Estimated by a model fitted to DFT

* cubic BN, magnesium in place of one boron atom beside substitutional iodine on the nitrogen sublattice: ML-HSE06 defect-pair binding energy for I_N(+2) + Mg_B(-1) → I_N–Mg_B(+1) 2.1 eV
* wurtzite GaN, 1NN complex of Zn occupying one Ga site with Na at a site normally held by Ga: estimated HSE06 energy gain upon Na_Ga(-1) + Zn_Ga(-1) → Na_Ga–Zn_Ga(-2) -0.09 eV
* α-quartz SiO2, nearest-neighbor pair of a C atom at an interstitial site and Nb on the Si site: ML-HSE06 binding energy (positive if they attract) (Nb_Si(-1) + C_i(-2) → Nb_Si–C_i(-3)) 0.34 eV
* rutile GeO2 (P42/mnm), nearest-neighbour configuration of the Sb_Ge substitutional defect and Zr at a site normally held by Ge: ML-HSE06 binding energy (positive if they attract) (Sb_Ge(+1) + Zr_Ge(0) → Sb_Ge–Zr_Ge(+1)) 0.05 eV
* crystalline InGaZnO4, with Ga and Zn ordered in rows, nearest-neighbour configuration of substitutional Sr on the Ga site and a single H interstitial: ML-estimated HSE06 fixed-charge binding energy (q = 0) 0.72 eV
* A-type La2O3, nearest-neighbour pair of Al on the La sublattice and the Cu_i defect: surrogate HSE06 pair binding energy for a Fermi level at mid-gap 0.67 eV
* HfZrO4 (Pc), Ta_Hf-Cu_i complex, an ordered alloy: ML-estimated HSE06 energy gain upon Ta_Hf(0) + Cu_i(-1) → Ta_Hf–Cu_i(-1) 0.62 eV
* bixbyite Y2O3, nearest-neighbour configuration of Ta on the Y sublattice and substitutional Li on the Y site: ML-estimated HSE06 binding energy (positive if they attract) (Li_Y(-2) + Ta_Y(0) → Li_Y–Ta_Y(-2)) 0.32 eV
* β-Si3N4 (P63/m), Te in place of one N atom beside substitutional Se on the N sublattice: ML-HSE06 neutral binding energy 1.46 eV
* CuAu-type InGaAs2, nearest-neighbor pair of Na at an In site and Cu at a Ga site, an ordered alloy: ML-estimated HSE06 binding energy with pair and constituents neutral 0.42 eV
* ferroelectric orthorhombic HfO2, Fe_i-O_i pair: ML-HSE06 binding energy (positive if they attract) (Fe_i(+1) + O_i(0) → Fe_i–O_i(+1)) 1.39 eV
* zinc-blende CdTe, nearest-neighbor pair of an O_i interstitial and Na substituting for Cd: ML-estimated HSE06 binding energy evaluated at mid-gap 0.31 eV
* rhombohedral LaAlO3 (R-3c), complex of a Li atom occupying a La site and a S_O substitution: surrogate HSE06 binding energy (positive if they attract) (Li_La(-2) + S_O(+4) → Li_La–S_O(+2)) 3.18 eV
* beta-Ga2O3 (C2/m), substitutional Zn on the Ga site and one Cl atom in an interstitial position side by side: ML-HSE06 E_B (neutral) 2.73 eV
* ceria (CeO2), nearest-neighbor pair of zinc in place of one cerium atom and gallium at an oxygen site: ML-predicted HSE06 binding energy (positive if they attract) (between neutral defects) 4.81 eV
* zinc-blende AlAs, nearest-neighbor pair of P substituting for As and Br substituting for As: estimated HSE06 association energy for Br_As(+2) + P_As(0) → Br_As–P_As(+2) 0.05 eV
* monoclinic ZrO2, interstitial Fe paired with a single Na atom replacing Zr at nearest-neighbour distance: estimated HSE06 charge-conserving binding energy for Na_Zr(-1) + Fe_i(+3) → Na_Zr–Fe_i(+2) 1.4 eV
* bulk 2H-MoS2, one O atom in place of a host S atom adjacent to Ag occupying one Mo site: estimated HSE06 binding energy for Ag_Mo(-1) + O_S(0) → Ag_Mo–O_S(-1) 0.54 eV
* bixbyite In2O3, Li on In's site next to Zr on In's site: ML-predicted HSE06 E_B (neutral) 2.28 eV
* zinc-blende ZnS (F-43m), B_Zn-N_S pair: surrogate HSE06 E_B (neutral) 3.86 eV
* 2H-WSe2 (P63/mmc), La at a W site paired with a Si atom occupying a W site: ML-predicted HSE06 binding energy with pair and constituents neutral 0.96 eV
* α-Al2O3, W_Al-Y_Al pair: ML-predicted HSE06 binding energy (positive if they attract) (W_Al(-2) + Y_Al(0) → W_Al–Y_Al(-2)) 0.56 eV
* wurtzite AlN (P63mc), K on Al's site next to W on Al's site: ML-predicted HSE06 binding energy (positive if they attract) (K_Al(-2) + W_Al(+2) → K_Al–W_Al(0)) 2.22 eV
* wurtzite ZnO, Ta-on-Zn substitution and the Cu_i defect side by side: ML-HSE06 complex binding energy for total charge +2 -0.33 eV